* Br6 Ca1 Rb1 Y1 (space group P-31c, #163): ML-r2SCAN+rVV10 hole effective mass 5.8 m₀
* (001) Cr2 Li6 O7 surface (space group P-1, #2): ML-r²SCAN E_ads(H) from r2SCAN -0.49 eV
* Cr1 Ga2 Ru7 Sc7 Zr1 (space group C2, #5): ML-r²SCAN unscreened plasma frequency 2.52 eV
* CoNi12Sb3 (space group P4/mmm), neutral Sb vacancy, Sb-rich: ML-r²SCAN E_f 2.09 eV